{"compound": "orthorhombic La28S14Sb7SeTi", "space_group": "#63", "method": "ML-DFT-r2SCAN", "plasma frequency [eV]": 1.67}
{"compound": "tetragonal Ag4LaMg16MnNi3Si2", "space_group": "#119", "method": "ML-DFT-r2SCAN", "plasma frequency [eV]": 2.89}
{"compound": "hexagonal As24CaPd14Ti28", "space_group": "#187", "method": "ML-DFT-r2SCAN", "plasma frequency [eV]": 1.69}
{"compound": "orthorhombic BiGa2Sn", "space_group": "#26", "method": "ML-r2SCAN, from the Fermi surface", "mean plasma frequency [eV]": 6.76}
{"compound": "hexagonal CaNi2Si", "space_group": "#194", "method": "ML-DFT-r2SCAN", "plasma frequency [eV]": 5.64}
{"compound": "tetragonal Pd2Si2Ti", "space_group": "#139", "method": "ML-DFT-r2SCAN", "plasma frequency [eV]": 4.49}
{"compound": "monoclinic Cu2YZr2", "space_group": "#11", "method": "ML-DFT-r2SCAN", "plasma frequency [eV]": 2.35}
{"compound": "tetragonal Bi3H7Lu2Mg7Y14", "space_group": "#139", "method": "ML-r2SCAN+rVV10", "plasma frequency [eV]": 1.89}
{"compound": "orthorhombic As2Co4CrLaO2", "space_group": "#26", "method": "ML-DFT-r2SCAN", "plasma frequency [eV]": 1.37}
{"compound": "Hf5BeCu8IrPd4", "space_group": "Cmmm", "method": "ML-DFT-r2SCAN", "plasma frequency [eV]": 3.35}
{"compound": "trigonal CaCuNiTe3", "space_group": "#156", "method": "ML-DFT-r2SCAN", "plasma frequency [eV]": 2.71}
{"compound": "CoIr5Al4", "space_group": "P4/mmm", "method": "ML-DFT-r2SCAN", "plasma frequency [eV]": 4.05}
{"compound": "TaFe", "space_group": "Pm-3m", "method": "ML-DFT-r2SCAN", "plasma frequency [eV]": 5.41}
{"compound": "Al24InGa3Ag5Sn15", "space_group": "Cmmm", "method": "ML-DFT-r2SCAN", "plasma frequency [eV]": 4.85}
{"compound": "monoclinic Au2MgMn2", "space_group": "#12", "method": "ML-DFT-r2SCAN", "plasma frequency [eV]": 4.47}
{"compound": "monoclinic Cu3PdPt", "space_group": "#12", "method": "ML-DFT-r2SCAN", "plasma frequency [eV]": 5.34}
{"compound": "SrLu2Sc3C3", "space_group": "P4/mmm", "method": "ML-DFT-r2SCAN", "plasma frequency [eV]": 2.04}
{"compound": "Hf3Zn4Si4", "space_group": "Immm", "method": "ML-DFT-r2SCAN", "plasma frequency [eV]": 3.94}
{"compound": "tetragonal ordered CoGe0.75Sn0.25", "space_group": "#139", "method": "ML-r2SCAN, from the Fermi surface", "mean plasma frequency [eV]": 4.57}
{"compound": "Ca24Sc16Al7Cu", "space_group": "P63/mmc", "method": "ML-DFT-r2SCAN", "plasma frequency [eV]": 1.23}
{"compound": "monoclinic FeGe2Sr", "space_group": "#12", "method": "ML-DFT-r2SCAN", "plasma frequency [eV]": 2.20}
{"compound": "TiNi5Pd2", "space_group": "I4/mmm", "method": "ML-DFT-r2SCAN", "plasma frequency [eV]": 3.55}
{"compound": "tetragonal Cu2MgSbSe4", "space_group": "#121", "method": "ML-r2SCAN+rVV10", "plasma frequency [eV]": 1.83}
{"compound": "monoclinic Ag2LaZn3", "space_group": "#12", "method": "ML-DFT-r2SCAN", "plasma frequency [eV]": 3.88}